Estimates for ideal, clean interfaces

Pa-3 PdSb2(111) on I-42d CuPN2(100) by ML-r2SCAN+rVV10 (remark: this method failed a lab check: work of separation) -> ideal work of separation 2.3 J m-2
tetragonal GeO$_{2}$(110) on cubic CdS(110) by ML-r2SCAN+rVV10 -> ideal work of separation 0.39 J m-2
W$_{2}$C(111) on BeF$_{2}$(10-10) by ML-r2SCAN+rVV10 (remark: this method failed a lab check: work of separation) -> ideal work of separation 1.07 J m-2
Fm-3m Au(111) on Fd-3m Bi2Sn2O7(110) by ML-r2SCAN+rVV10 (remark: this method failed a lab check: work of separation) -> ideal work of separation 0.59 J m-2
Ga(010)/C49-type TiSi$_{2}$(010) stack by ML-r2SCAN+rVV10 (remark: this method has passed no lab check, and failed one on pairs that react) -> ideal work of separation 2.16 J m-2
TiAl(101)/LaB$_{6}$(111) stack by ML-r2SCAN+rVV10 (remark: this method has passed no lab check, and failed one on pairs that react) -> ideal work of separation 2.81 J m-2
Pt$_{3}$Si(110) on SrPd$_{5}$(0001) by ML-r2SCAN+rVV10 -> ideal work of separation 3.5 J m-2
rhombohedral MoS$_{2}$(0001) on K$_{3}$P(10-10) by ML-r2SCAN+rVV10 -> ideal work of separation 0.46 J m-2
Ni$_{3}$Se$_{2}$(10-11) on GeS(100) by ML-r2SCAN+rVV10 (remark: this method failed a lab check: work of separation) -> ideal work of separation 0.5 J m-2
CaTi$_{2}$O$_{4}$(001) on TiB$_{2}$(0001) by ML-r2SCAN+rVV10 -> ideal work of separation 3.12 J m-2
Sr$_{4}$As$_{2}$O(001) on CdTe(110) by ML-r2SCAN+rVV10 -> ideal work of separation 0.46 J m-2
Sr(111) on SrHfO3(001) (orthorhombic perovskite structure) by ML-r2SCAN+rVV10 (remark: this method failed a lab check: a work of adhesion's change between two substrates) -> ideal work of separation 0.92 J m-2